Estimated by a model fitted to DFT

[ML-predicted r2SCAN+rVV10] cubic YbHg(100) deposited on cubic sodium chloride (100) (remark: this method failed a lab check: work of separation): work per unit area to separate the interface into two free surfaces = 0.37 J/m²
[ML-predicted r2SCAN+rVV10] Fm-3m NbC(100) on P63/mmc Ti2AlC(0001): work per unit area to separate the interface into two free surfaces = 4.09 J/m²
[ML-predicted r2SCAN+rVV10] cubic Ba₃SnO(111) deposited on α-Ga(100): work per unit area to separate the interface into two free surfaces = 1.7 J/m²
[ML-predicted r2SCAN+rVV10] P4/mmm NbRu(110) on I4/mcm CuAl2(110): work per unit area to separate the interface into two free surfaces = 3.81 J/m²
[ML-predicted r2SCAN+rVV10] cubic zinc diselenide (110) deposited on tetragonal cadmium tin arsenide (110): work per unit area to separate the interface into two free surfaces = 0.74 J/m²
[ML-predicted r2SCAN+rVV10] chromium(110) in contact with tantalum disilicide (0001) (remark: this method has passed no lab check, and failed one on pairs that react): reversible work per unit area to separate the interface into two free surfaces = 4.59 J/m²
[ML-predicted r2SCAN+rVV10] rhombohedral Bi₃Se₄(0001) deposited on orthorhombic zirconium digermanide (010): work per unit area to separate the interface into two free surfaces = 1.5 J/m²
[ML-predicted r2SCAN+rVV10] P63/mmc Nb2GaC(0001) on Pnma NiGe(001): work per unit area to separate the interface into two free surfaces = 3.68 J/m²
[ML-predicted r2SCAN+rVV10] barium(110) in contact with strontium molybdate (112) (remark: this method failed a lab check: a work of adhesion's change between two substrates): reversible work per unit area to separate the interface into two free surfaces = 0.98 J/m²
[ML-predicted r2SCAN+rVV10] orthorhombic yttrium monosilicide (010) deposited on fcc gold(100): work per unit area to separate the interface into two free surfaces = 2.84 J/m²
[ML-predicted r2SCAN+rVV10] B2 TbMg(111) deposited on CsCl-type NdCd(100): work per unit area to separate the interface into two free surfaces = 1.9 J/m²
[ML-predicted r2SCAN+rVV10] fcc actinium(111) deposited on orthorhombic beryllium silicon nitride (010) (remark: this method failed a lab check: work of separation): work per unit area to separate the interface into two free surfaces = 2.18 J/m²
[ML-predicted r2SCAN+rVV10] cubic hafnium oxide (110) deposited on trigonal beryllium fluoride (101̄0): work per unit area to separate the interface into two free surfaces = 1.47 J/m²
[ML-predicted r2SCAN+rVV10] titanium nitride (001) in contact with lead tungstate (001) (remark: this method failed a lab check: a work of adhesion's change between two substrates): reversible work per unit area to separate the interface into two free surfaces = 1.22 J/m²
[ML-predicted r2SCAN+rVV10] nickel monoaluminide (110) in contact with tetragonal zirconia-type zirconia(101) (remark: this method failed a lab check: a work of adhesion's change between two substrates): reversible work per unit area to separate the interface into two free surfaces = 0.98 J/m²
[ML-predicted r2SCAN+rVV10] cubic niobium monoxide (100) deposited on tetragonal V₈N(100): work per unit area to separate the interface into two free surfaces = 4.76 J/m²